Estimates, from a fitted model

# ML-estimated indentation hardness [HV]; ML-estimated Debye temperature [K]; ML-estimated thermal conductivity λ [W/(m K)]
Mn<sub>2.15</sub>Ir<sub>4.95</sub>Co<sub>0.05</sub>B<sub>2</sub>, 691 300 10.7
PtP (P63/mmc), 778 240 22.8
CaLuCu<sub>4</sub>, 410 250 49.9
ZrGeAl, 641 420 20.9
Mn2.15Si2PdPt4, 470 260 9.9
SbAsW, 662 330 10.0
Si<sub>1.9</sub>Ag<sub>2.66</sub>Ge<sub>0.1</sub>Rh<sub>5</sub>, 558 330 42.5
Ru<sub>2</sub>SnC, 596 310 23.4
Ti<sub>0.2</sub>Nb<sub>0.8</sub>C, 3000 820 43.9
V2Zn3TeBa3O14, 500 350 1.37
Fe<sub>2.85</sub>Co<sub>0.15</sub>N<sub>1.08</sub>, 789 410 7.2
Ti<sub>2</sub>Al<sub>0.47</sub>Sn<sub>0.53</sub>C, 410 600 34.0
TiRu<sub>2</sub>, 580 370 14.0
Ti<sub>0.876</sub>Fe<sub>1.914</sub>W<sub>0.0042</sub>Mo<sub>0.2058</sub>, 1100 480 11.4
AlHoTi, 390 310 6.9
Li<sub>3</sub>Sc<sub>0.9</sub>Mn<sub>0.1</sub>Si<sub>2</sub>O<sub>7</sub>, 747 690 3.59